Surrogate-model predictions

Crystal  Functional  Remark  Result
film of scandium niobate (010) on strontium pyroborate (100)  ML-r2SCAN+rVV10  -  ideal work of separation (W_sep) 0.82 J/m^2
film of beryllium selenide (110) on barium peroxide (001)  ML-r2SCAN+rVV10  -  ideal work of separation (W_sep) 0.42 J/m^2
film of ruthenium (0001) on CsS (010)  ML-r2SCAN+rVV10  this method failed a lab check: work of separation  ideal work of separation (W_sep) 1.28 J/m^2
film of strontium manganite (100) on lead metaantimonate (10-12)  ML-r2SCAN+rVV10  -  ideal work of separation (W_sep) 1.68 J/m^2
Pm-3m Pd3Sn(100) on R32 Ni3Se2(01-12)  ML-r2SCAN+rVV10  -  ideal work of separation (W_sep) 1.89 J/m^2
film of dimolybdenum carbide (010) on magnesium fluoride (110)  ML-r2SCAN+rVV10  this method failed a lab check: work of separation  ideal work of separation (W_sep) 0.88 J/m^2
rock salt-type strontium oxide (110) covered by sodium (110)  ML-r2SCAN+rVV10  this method failed a lab check: a work of adhesion's change between two substrates  separation work 0.81 J/m^2
film of InGaP2 (100) [zincblende (110)] on strontium cyanamide (11-20)  ML-r2SCAN+rVV10  -  ideal work of separation (W_sep) 0.8 J/m^2
film of ruthenium aluminide (100) on cesium chloride (100)  ML-r2SCAN+rVV10  this method failed a lab check: work of separation  ideal work of separation (W_sep) 0.93 J/m^2
film of lutetium monosulfide (100) on KSnAs (10-10)  ML-r2SCAN+rVV10  this method failed a lab check: work of separation  ideal work of separation (W_sep) 0.76 J/m^2
P63/mmc C(0001) on P4/mbm Mo3B2(100)  ML-r2SCAN+rVV10  -  ideal work of separation (W_sep) 1.24 J/m^2
R-3m KYS2(0001) on Fm-3m CdF2(111)  ML-r2SCAN+rVV10  -  ideal work of separation (W_sep) 0.35 J/m^2